Estimated by a model fitted to DFT

compound  space group  system  functional  result
ZnTe  F-43m  He migration by the interstitial mechanism, zinc-blende, charge 0  ML-r2SCAN  migration energy 0.67 eV
In2O3  Ia-3  interstitial Pd atoms, q = +4, bixbyite  ML-predicted r2SCAN  rate-limiting migration barrier 1.75 eV
LiTaO3  R3c  interstitial vanadium diffusion, rhombohedral, charge state +2  estimated r2SCAN  migration barrier 2.02 eV
ZrSiO4  I41/amd  interstitially diffusing Ag in charge state 0, zircon-type  estimated HSE06  migration enthalpy 0.07 eV
bulk 2H-WS2  -  interstitial Zr, q = +2  ML-predicted r2SCAN  kinetic barrier to long-range diffusion 1.72 eV
orthorhombic Si2N2O  -  P atom at an interstitial site in the +5 charge state  ML-estimated HSE06  kinetic barrier to long-range diffusion 2.3 eV
SiC  -  Bi on interstitial sites in the +3 charge state, 4H  estimated r2SCAN  migration barrier 3.24 eV
HfO2  Pca21  N_O-V_O pair, q = -1, polar orthorhombic  surrogate HSE06  migration barrier 3.02 eV
germanium  -  C(i), q = +2  ML-r2SCAN  migration barrier 0.65 eV
GaSb  F-43m  vacancy-mediated Sc diffusion, zinc-blende, on Ga's site, paired with a vacancy of Ga, charge -3  estimated r2SCAN  long-range migration barrier 1.87 eV
fcc Ag  -  Sc on the Ag site paired with a Ag vacancy  ML-predicted r2SCAN  migration barrier 0.64 eV
BAs  F-43m  interstitial Sb diffusion, zinc-blende, charge +1  surrogate HSE06  hopping barrier for long-range diffusion 1.91 eV
wurtzite GaN  -  -2 state of Mo substituting Ga and migrating via a Ga vacancy  ML-predicted r2SCAN  kinetic barrier to long-range diffusion 2.71 eV
ZrO2  P42/nmc  Ta_i, q = +5, tetragonal  ML-r2SCAN  migration barrier 2.68 eV
La2O3  P-3m1  I interstitial, q = +3, hexagonal  ML-predicted r2SCAN  diffusion barrier 1.39 eV
WSe2  P63/mmc  interstitial La atoms in charge state +3, bulk 2H  estimated r2SCAN  migration enthalpy 1.71 eV
ZnS  -  Sc_Zn bound to a nearest-neighbour Zn vacancy [-1], zinc-blende  ML-estimated r2SCAN  diffusion barrier 1.43 eV
HfSiO4  -  Au on interstitial sites in charge state 0, zircon-type  surrogate HSE06  migration barrier 0.3 eV
wurtzite BeO  -  interstitial Pt carrying total charge 0  ML-r2SCAN  migration barrier 1.01 eV
ZnO  -  mobile interstitial C in the 0 charge state, wurtzite  ML-predicted HSE06  hopping barrier for long-range diffusion 1.98 eV
Sc2O3  -  Zr interstitial, q = +4, bixbyite  surrogate HSE06  activation energy for migration 2.29 eV
GaP  -  S on interstitial sites carrying total charge +2, zinc-blende  ML-r2SCAN  migration barrier 1.35 eV
MoS2  P63/mmc  Ta interstitial [+1], bulk 2H  ML-estimated r2SCAN  migration enthalpy 1.56 eV
Si  Fd-3m  Au in interstitial configuration in charge state -1, diamond-cubic  estimated r2SCAN  activation energy for migration 0.66 eV
Al2O3  R-3c  interstitial Fe atom, q = +1, corundum  surrogate r2SCAN  long-range migration barrier 2.71 eV
anatase TiO2  -  +1 state of the interstitial F atom  ML-estimated r2SCAN  migration barrier 1.63 eV
SrTiO3  -  Ni in interstitial configuration in the +4 charge state, tetragonal  estimated r2SCAN  long-range migration barrier 1.82 eV
InGaAs2  P-4m2  +1 state of interstitially diffusing Li, ordered zinc-blende  estimated HSE06  migration energy 0.48 eV
rock-salt TaC  -  Ge_C–V_C complex  estimated r2SCAN  diffusion barrier 4.41 eV
CaF2  Fm-3m  Ni_Ca–V_Ca complex in the 0 charge state, fluorite-type  ML-HSE06  migration energy 2.27 eV
orthorhombic YF3  -  interstitial Co in charge state +2  estimated r2SCAN  rate-limiting migration barrier 1.78 eV
SiO2  P3221  phosphorus migration by the vacancy mechanism, α-quartz, on O's site, paired with a vacancy of O, charge -1  estimated r2SCAN  diffusion barrier 4.72 eV